These calculated values have been blurred a little, so none is exact

HfO2 (space group Pca21), Ti(i)^+4, polar orthorhombic by approximate r2SCAN -> activation energy for migration (along [0 0 1]) 2.44 eV